| formula | space group | case | functional | result |
|---|---|---|---|---|
| BePdAu2(110) surface | Pm-3m, cubic | - | ML-r²SCAN | adsorption energy of H by r2SCAN -0.2 eV |
| Ti3C2N | P-3m1 | (10-14) surface | an ML model of the study of adsorption in HSE06 (starting from r2SCAN+rVV10's structures) | adsorption energy of O by HSE06 0.3 eV |
| V4SbSe8(100) surface | I-4m2, tetragonal | - | ML-RPBE | adsorption energy of H by RPBE 0.2 eV |
| Sc3Ta2Ga(0001) surface | P-3m1, trigonal | - | ML-RPBE | adsorption energy of H by RPBE -0.8 eV |
| TaWB | Cmcm | (011) surface | ML-RPBE | adsorption energy of H by RPBE -0.8 eV |
| Y2NiB4O10(100) surface | P21/c, monoclinic | - | an ML model of the study of adsorption in HSE06+D4 (starting from r2SCAN's structures) | adsorption energy of O by HSE06+D4 3.0 eV |
| Mg7Sn4(02-21) surface | R-3m, rhombohedral | - | ML-RPBE | adsorption energy of H by RPBE -0.1 eV |
| Mg18InCo7Ni7Au5(01-13) surface | P3m1, trigonal | - | ML-RPBE | adsorption energy of COOH by RPBE -1.3 eV |